Please note that all values here are machine-learned estimates of the indicated method's results, not actual calculations or measurements. Some random noise has been added.

With the ML-predicted r2SCAN functional, the interfacial segregation energy (energy at the preferred interface site, taking the semiconductor interior as zero) for one Te atom in place of a host Ge atom at the CuZn (relaxed from COD 9008814)/Ge(111) interface (remark: an idealized interface) works out to -1.16 eV.
Evaluating the segregation energy (energy change on moving the dopant from inside the semiconductor to its most stable interface site) for P on the Ge sublattice at the interface of Ge(001) with an overlayer of ScCu2Ga (remark: an idealized interface) with ML-predicted r2SCAN gives -1.3 eV.
Note that the ML-predicted r2SCAN+rVV10 work of separation after relaxation for the RuAl(110)/W2C(111) (ζ-Fe2N structure) interface with 1.0e15 C atoms per square centimetre (remark: this method has passed no lab check, and failed one on pairs that react) is 3.76 J/m2.
Note that the ML-predicted r2SCAN segregation energy (energy change on moving the dopant from inside the semiconductor to its most stable interface site) for the amorphous HfTiO4/Si(001) interface with a single Te atom replacing Si (remark: an idealized interface; a learned potential made the glass) is about -0.9 eV.
The ML-predicted HSE06 data give the pair binding strength (energy by which the neutral pair lies below its separate neutral constituents) for Cd on the Ga sublattice paired with a vacancy on the As sublattice at nearest-neighbour distance in In0.5Ga0.5As, with In and Ga in alternate (001) planes (the real alloy is mostly random) as 1.72 eV.
For the Ag(001)/Ti-ended Ti2SC(0001) (211 MAX structure) interface with Si at 1 monolayer coverage (remark: not checked against measurements), the ML-predicted r2SCAN work of separation (relaxed separated slabs minus the joined interface, per unit area, with the impurity on its preferred side) is about 1.7 J/m².
In this work, the relaxed work of separation (cost per unit area of detaching the film, with the impurity on the more favourable face) for Zn(0001) bonded to corundum-type Al2O3(0001) with Zr at a coverage of 3/4 ML in between (remark: not checked against measurements) at the ML-predicted r2SCAN level is about 2.4 J/m2.
Question: For the Sr/Si(111) heterointerface hosting Ga occupying one Si site (remark: an idealized interface), what is the segregation energy (minimum dopant energy over interface sites minus its energy within the semiconductor) in ML-predicted r2SCAN? Answer: about -1.4 eV.
